melilite-type Sr$_2$MgGe$_2$O$_7$ by ML-r2SCAN (remark: without LO-TO splitting) -> maximum zone-center phonon frequency (no LO-TO splitting) 857 cm⁻¹
In$_{0.8}$Hf$_{0.2}$O$_{1.6}$/1L-MoS$_2$ stack by ML-r2SCAN with hybrid band edges (remark: a learned potential made the glass; this method failed a lab check) -> conduction-edge offset (insulator minus the semiconductor) -0.24 eV